Surrogate-model predictions

Task: estimate the ML-predicted r2SCAN result for the interstitial Cr atom in charge state +1 in YF3 (orthorhombic).
Answer: kinetic barrier to long-range diffusion 1.29 eV

Q: What does estimated HSE06 give for Si-site Ga with an adjacent Si vacancy in the -2 charge state in Si (diamond-cubic)?
A: The hopping barrier for long-range diffusion is 1.33 eV.

Task: estimate the ML-estimated r2SCAN result for Ru interstitial carrying total charge +2 in YOF (rhombohedral).
Answer: migration barrier 2.17 eV

Task: estimate the ML-HSE06 result for the -2 state of W(Al) diffusing via V(Al) in Al2O3 (R-3c) (corundum).
Answer: hopping barrier for long-range diffusion 2.94 eV

Q: What does surrogate r2SCAN give for Se on O moving with a neighbouring V_O carrying total charge +2 in TiO2 (anatase)?
A: The kinetic barrier to long-range diffusion is 2.2 eV.

Q: What does ML-predicted r2SCAN give for substitutional Si on the Al sublattice diffusing with a Al vacancy, q = -2 in AlAs (F-43m) (zinc-blende)?
A: The hopping barrier for long-range diffusion is 2.39 eV.

Task: estimate the surrogate HSE06 result for Li_C–V_C pair carrying total charge +1 in SiC (P63mc) (4H).
Answer: migration barrier 4.26 eV

Q: What does estimated r2SCAN give for the +2 state of mobile interstitial Pd in GaAs (F-43m) (zinc-blende)?
A: The migration barrier is 0.66 eV.